# Approximate values from a learned model

With ML-r2SCAN, we obtain for Ba2CaSO6 [Fm-3m] (at 300 K) an anharmonic phonon linewidth as a percentage of phonon frequency (weighted by heat capacity) of 1.64.

With ML-r2SCAN, we obtain for K2NbO2F3 [Pnma] (at 300 K) an anharmonic phonon linewidth as a percentage of phonon frequency (weighted by heat capacity) of 6.07.

Calculations on SrSi2GeF9 [P3c1] (at 300 K) with ML-r2SCAN+rVV10 yield an anharmonic phonon linewidth as a percentage of phonon frequency (weighted by heat capacity) of 7.49.

Calculations on barium triselenide [P-42_1m] (at 300 K) with ML-r2SCAN+rVV10 yield an anharmonic phonon linewidth as a percentage of phonon frequency (weighted by heat capacity) of 2.48.

Calculations on Zr(SO3)2 [P2_1/c] (at 300 K) with ML-r2SCAN yield an anharmonic phonon linewidth as a percentage of phonon frequency (weighted by heat capacity) of 6.64.

With ML-r2SCAN, we obtain for Sc2GeTe5 [P2_1/c] (at 300 K) an anharmonic phonon linewidth as a percentage of phonon frequency (weighted by heat capacity) of 1.98.

With ML-r2SCAN+U, we obtain for GaCo2F6 [P-1] (at 300 K) an anharmonic phonon linewidth as a percentage of phonon frequency (weighted by heat capacity) of 3.22.

Calculations on CsPrTe2 [R-3m] (at 300 K) with ML-r2SCAN+rVV10 yield an anharmonic phonon linewidth as a percentage of phonon frequency (weighted by heat capacity) of 1.54.

Calculations on HMoO4 [P-1] (at 300 K) with ML-r2SCAN yield an anharmonic phonon linewidth as a percentage of phonon frequency (weighted by heat capacity) of 4.19.

Calculations on Ra2NbWN5 [Cmc2_1] (at 300 K) with ML-r2SCAN yield an anharmonic phonon linewidth as a percentage of phonon frequency (weighted by heat capacity) of 2.09.

With ML-r2SCAN+rVV10, we obtain for Al6Se7 [P2_1/m] (at 300 K) an anharmonic phonon linewidth as a percentage of phonon frequency (weighted by heat capacity) of 3.01.

With ML-r2SCAN, we obtain for SrLaAlTcO6 [P2/m] (at 300 K) an anharmonic phonon linewidth as a percentage of phonon frequency (weighted by heat capacity) of 2.48.

With ML-r2SCAN, we obtain for InMo4S8 [F-43m] (at 300 K) an anharmonic phonon linewidth as a percentage of phonon frequency (weighted by heat capacity) of 0.65.

With ML-r2SCAN, we obtain for Cd2ZnTeO6 [R3] (at 300 K) an anharmonic phonon linewidth as a percentage of phonon frequency (weighted by heat capacity) of 3.25.

Calculations on K4H2TeO6 [P2_1/c] (at 300 K) with ML-r2SCAN yield an anharmonic phonon linewidth as a percentage of phonon frequency (weighted by heat capacity) of 7.06.

Calculations on SrCaMgSbAs [Cmc2_1] (at 300 K) with ML-r2SCAN+rVV10 yield an anharmonic phonon linewidth as a percentage of phonon frequency (weighted by heat capacity) of 1.33.